Values estimated by a neural network for materials that may not exist:

NaF2(021) surface (Pbca, no. 61), from the bulk band edges by ML-r2SCAN meta-GGA -> ionization energy 8.79 eV
FeTiSbO6(100) surface (P42nm, no. 102), from the bulk band edges by ML-HSE06 hybrid DFT -> ionization energy 9.00 eV
SrCuNi(PO4)2 (P-1), (010) surface, from the bulk band edges by ML-r2SCAN+U -> ionization energy 6.67 eV
Cs2TlPaF8(101) surface (I-4m2, no. 119), from the bulk band edges by ML-r2SCAN meta-GGA -> ionization energy 6.72 eV
HgInPSe(101) surface (P212121, no. 19), from the bulk band edges by ML-r2SCAN+rVV10 -> ionization energy 5.45 eV
MgBeTe2(110) surface (I-42d, no. 122), from the bulk band edges by ML-r2SCAN meta-GGA -> ionization energy 5.69 eV
Sr2MnMoO6(100) surface (Fm-3m, no. 225), from the bulk band edges by ML-r2SCAN+U -> ionization energy 3.34 eV
SrCu2O4(112) surface (I41/a, no. 88), from the bulk band edges by ML-r2SCAN+U -> ionization energy 5.87 eV
K3TiO3(NH2) (P-1), (001) surface, from the bulk band edges by ML-HSE06 hybrid DFT -> ionization energy 4.76 eV
PbGeS3(11-3) surface (P21/c, no. 14), from the bulk band edges by ML-r2SCAN+rVV10 -> ionization energy 6.03 eV
Pa2O4Se(01-12) surface (R3, no. 146), from the bulk band edges by ML-r2SCAN meta-GGA -> ionization energy 5.72 eV
K3BiBr6 (P42/m), (110) surface, from the bulk band edges by ML-r2SCAN+rVV10 -> ionization energy 6.28 eV